Estimated by a model fitted to DFT

Formula	System	Method	Stabilization energy of the pair in Cl_Si(+1) + v_C(0) → Cl_Si–v_C(+1) [eV]
3C-SiC	nearest-neighbour configuration of Cl at a site normally held by Si and a vacant C site	ML-predicted HSE06	3.49